Output of a DFT surrogate (not first-principles results)

ML-G0W0 with spin-orbit coupling run on Cu2CdGeTeS3 (Cm) finished: predicted band gap = 0.87 eV
ML-HSE run on Cs2NaInSb2 (Cmcm) finished: predicted band gap = 1.20 eV
ML-HSE run on SrAl2O4 (Cccm) finished: predicted band gap = 6.16 eV
ML-HSE run on Cs4Rb8Bi2Au4O15 (C2/m) finished: predicted band gap = 3.01 eV
ML-HSE run on CuCSeS3F3 (R-3) finished: predicted band gap = 2.26 eV
ML-HSE run on Ac2Np3Au5C5 (C2/m) finished: predicted band gap = 0.00 eV
ML-HSE run on Rb3VO4 (P213) finished: predicted band gap = 5.46 eV
ML-HSE run on BaSrGa4O8 (Imm2) finished: predicted band gap = 4.91 eV